Estimates for ideal, clean interfaces

| Formula | Method | Remark | Result |
|---|---|---|---|
| Ti3Ge (110) on a cubic CdS (110) substrate | estimated r2SCAN+rVV10 | this method failed a lab check: work of separation | work per unit area to separate the interface into two free surfaces 1.8 J m⁻² |
| O-terminated PtCoO2 (0001)/Mo (110) interface | estimated r2SCAN+rVV10 | this method has passed no lab check, and failed one on pairs that react | reversible work per unit area to separate the interface into two free surfaces 4.3 J m⁻² |